The numbers that follow are not calculations or measurements: all are machine-learned estimates of what the specified method would give. Some random noise has been added.

Entry for an overlayer of Au(001) on bixbyite-structured In$_2$O$_3$(110) with C at a coverage of 1.11 ML at the buried interface (remark: this method failed a lab check: a work of adhesion's change between two substrates): ML-predicted r²SCAN+rVV10 interfacial work of separation = about 0.9 J/m2.
We report the ML-predicted r2SCAN interface segregation energy for one Zn atom in place of a host Si atom where ZrGe meets SiGe(001) (remark: an idealized interface) as about -1.2 eV.
At the ML-predicted HSE06 level, the Eb (positive = bound) for neutral defects for the (Oᵢ + As_{S}) complex in 2H-MoS₂ is about 0.0 eV.
If you need the E_b (neutral defects, positive means attraction) for V_Al–As_Al in alpha-aluminum oxide, ML-predicted HSE06 gives about 7.47 eV.
This section concerns a single Bi atom replacing Si at an interface site in the a-Sc$_{0.9}$Al$_{0.1}$O$_{1.5}$/Si(001) stack (remark: an idealized interface; a learned potential made the glass), whose segregation energy (negative when the best interface site is more stable than a site inside the semiconductor) in ML-predicted r2SCAN is about -0.4 eV.
For a system consisting of the Mg_Al–Se_As center in Al1 As1, the ML-predicted HSE06 pairing energy for neutral pair from neutral constituents (> 0 is attractive) is 2.5 eV.
With the ML-predicted r2SCAN functional, the segregation energy (minimum dopant energy over interface sites minus its energy within the semiconductor) for a single Cu interstitial at the buried interface of Hf$_5$Ge$_3$ (Mn5Si3 type)-covered Si(110) (remark: an idealized interface) works out to -1.73 eV.
For the bulk-to-interface segregation energy of the ZrPt$_3$/SiGe(001) interface with Be occupying one Si site (remark: an idealized interface), ML-predicted r2SCAN yields -0.6 eV.
According to ML-predicted HSE06, the E$_{b}$ (neutral defects, isolated defects minus complex) for a pair made of an arsenic-on-zinc substitution and interstitial cobalt in zinc selenide (ZnSe) equals 2.2 eV.
The ML-predicted HSE06 data give the E_b for neutral pair from neutral constituents (positive = bound) for a pair made of a nitrogen interstitial and a carbon substitutional on silicon (N_i–C_Si) in zinc blende SiGe (compositionally ordered alloy) as 0.2 eV.
With ML-predicted HSE06, the E_bind (positive if bound) for neutral pair from neutral constituents for an oxygen–carbon defect pair (O_Si–C_i) in zinc-blende Si0.5Ge0.5 (ordered mixed crystal) is 3.1 eV.
Turning to Cd(0001) in contact with Al-terminated Ti$_2$AlN(0001) across an interface containing 7.5 atoms/nm² of Cl (remark: not checked against measurements), the ML-predicted r2SCAN interfacial work of separation amounts to 0.3 J/m2.
The ML-predicted HSE06 interstitial binding energy (relative to the existing neutral cluster and a distant neutral interstitial, positive if bound) for interstitial F trapped by a complex of one vacancy and two Sb on adjoining lattice sites in diamond-cubic Ge (Fd-3m) is 1.50 eV.
The ML-predicted r²SCAN+rVV10 prediction for the relaxed adhesion energy (work per area to split the interface, minimized over which surface keeps the impurity) of ReB$_2$(11-20) covered first with an amount of Mn equivalent to 0.83 ML and then with RuAl(110) (remark: this method has passed no lab check, and failed one on pairs that react) is 4.67 J/m2.
Result for a S–Zn defect pair (S_O–Zn_i) in sinoite (Si2N2O), ML-predicted HSE06 level, pair binding energy (positive = bound) for neutral pair from neutral constituents: 0.47 eV.
ML-predicted HSE06 binding energy (positive if they attract) (between neutral defects) for the F_{O}–Mnᵢ complex in rutile tin dioxide (P4₂/mnm, tetragonal): -0.6 eV.
